Estimates for ideal, clean interfaces

Task: estimate the surrogate r²SCAN+rVV10 result for Pm-3m VIr<sub>3</sub> (100)/Immm RbO (011) (remark: this method failed a lab check: work of separation).
Answer: work of separation 0.62 J/m²

Task: estimate the surrogate r²SCAN+rVV10 result for P42/ncm AuI(001) on P42/mnm Bi2MgO6(100).
Answer: work of separation 0.31 J/m²

Q: What does surrogate r²SCAN+rVV10 give for Fm-3m Al (110)/P-3m1 Ge<sub>2</sub>As<sub>2</sub>Te<sub>5</sub> (0001) (remark: this method failed a lab check: work of separation)?
A: The work of separation is 0.67 J/m².

Q: What does surrogate r²SCAN+rVV10 give for R-3m Ba<sub>3</sub>As<sub>2</sub>O<sub>8</sub> (0001)/R-3c IrF<sub>3</sub> (0001)?
A: The work of separation is 1.34 J/m².